Within ML-r²SCAN+rVV10 with HSE06 band edges, a BeO(10-10) [P6_3mc]/CaHI(001) [P4/nmm] junction is found to have a valence band offset (BeO relative to CaHI) of -1.72 eV.

Within ML-r²SCAN+rVV10 with HSE06 band edges, Pnma Sb2S3(101) on P63/m Si3N4(10-10), fit 2 is found to have a valence band offset (Sb2S3 relative to Si3N4) of 0.88 eV.

Within ML-r²SCAN+rVV10 with HSE06 band edges, a ZnO(10-10) [P6_3mc]/LaTaO4(001) [P2_1/c] junction is found to have a valence band offset (ZnO relative to LaTaO4) of 0.61 eV.

a Cu2ZnSiTe4(103) [I-42m]/InP(100) [F-43m] junction was studied in ML-r²SCAN+rVV10 with HSE06 band edges, where its valence band offset (Cu2ZnSiTe4 relative to InP) equals 0.56 eV.

Within ML-r²SCAN+rVV10 with HSE06 band edges, a CaCd2P2(0001) [P-3m1]/ZnSiO3(100) [C2/c] junction is found to have a valence band offset (CaCd2P2 relative to ZnSiO3) of 2.95 eV.

a CaI2(0001) [P-3m1]/YOF(0001) [R-3m] junction was studied in ML-r²SCAN+rVV10 with HSE06 band edges, where its valence band offset (CaI2 relative to YOF) equals 0.55 eV.

Within ML-r²SCAN+rVV10 with HSE06 band edges, P63/m Si3N4(10-10) on P42/mnm SnO2(110) is found to have a valence band offset (Si3N4 relative to SnO2) of 1.64 eV.

a ZnSnAs2(110) [I-42d]/ScVO4(101) [I4_1/amd] junction was studied in ML-r²SCAN+rVV10 with HSE06 band edges, where its valence band offset (ZnSnAs2 relative to ScVO4) equals 3.27 eV.

Within ML-r²SCAN+rVV10 with HSE06 band edges, P42/nmc Zn3P2(100) on F-43m InP(110) is found to have a valence band offset (Zn3P2 relative to InP) of 0.57 eV.

F-43m NbRuSb(110) on P63/mmc MoSe2(0001) was studied in ML-r²SCAN+rVV10 with HSE06 band edges, where its valence band offset (NbRuSb relative to MoSe2) equals 0.53 eV.

F-43m ZnSe(100) on P21/c TaON(100), fit 2 was studied in ML-r²SCAN+rVV10 with HSE06 band edges, where its valence band offset (ZnSe relative to TaON) equals 1.98 eV.

Within ML-r²SCAN+rVV10 with HSE06 band edges, an InVO4(010) [Cmcm]/AgInSe2(101) [I-42d] junction is found to have a valence band offset (InVO4 relative to AgInSe2) of -2.95 eV.

Within ML-r²SCAN+rVV10 with HSE06 band edges, a Ba2ZnSb2(010) [Ibam]/Ca2Ta2O7(100) [Fd-3m] junction is found to have a valence band offset (Ba2ZnSb2 relative to Ca2Ta2O7) of 2.58 eV.

a CdSe(110) [F-43m]/SnO2(100) [P4_2/mnm] junction was studied in ML-r²SCAN+rVV10 with HSE06 band edges, where its valence band offset (CdSe relative to SnO2) equals 2.24 eV.

a HoAuSn(110) [F-43m]/AlGaAs2(100) [P-4m2] [zincblende (110)] junction was studied in ML-r²SCAN+rVV10 with HSE06 band edges (remark: 4f levels left out), where its valence band offset (HoAuSn relative to AlGaAs2) equals 0.95 eV.

Within ML-r²SCAN+rVV10 with HSE06 band edges, a RuS2(100) [Pa-3]/CdTe(110) [F-43m] junction is found to have a valence band offset (RuS2 relative to CdTe) of -0.42 eV.

a CrBr3(0001) [R-3]/PtF4(110) [Fdd2] junction was studied in ML-r²SCAN+rVV10 with HSE06 band edges, where its valence band offset (CrBr3 relative to PtF4) equals 1.22 eV.

Within ML-r²SCAN+rVV10 with HSE06 band edges, I-42d SiO2(110) on Fm-3m PbTe(111) is found to have a valence band offset (SiO2 relative to PbTe) of -4.15 eV.

Within ML-r²SCAN+rVV10 with HSE06 band edges, a CuGaTe2(110) [I-42d]/BaF2(110) [Fm-3m] junction is found to have a valence band offset (CuGaTe2 relative to BaF2) of 5.22 eV.

a Lu2SiO5(10-1) [C2/c]/Si(100) [Fd-3m] junction, lattice match 3 was studied in ML-r²SCAN+rVV10 with HSE06 band edges, where its valence band offset (Lu2SiO5 relative to Si) equals -4.13 eV.

a HfO2(111) [Fm-3m]/Li2Se(111) [Fm-3m] junction was studied in ML-r²SCAN+rVV10 with HSE06 band edges, where its valence band offset (HfO2 relative to Li2Se) equals -2.64 eV.

Within ML-r²SCAN+rVV10 with HSE06 band edges, a SiS2(010) [Ibam]/GaN(10-10) [P6_3mc] junction is found to have a valence band offset (SiS2 relative to GaN) of -0.97 eV.

P-3m1 SnS2(0001) on I41/amd ZrSiO4(110) was studied in ML-r²SCAN+rVV10 with HSE06 band edges, where its valence band offset (SnS2 relative to ZrSiO4) equals 2.18 eV.

a Zn2SnO4(100) [Imma] [spinel (110)]/Sr3Ti2O7(001) [I4/mmm] junction was studied in ML-r²SCAN+rVV10 with HSE06 band edges, where its valence band offset (Zn2SnO4 relative to Sr3Ti2O7) equals -0.25 eV.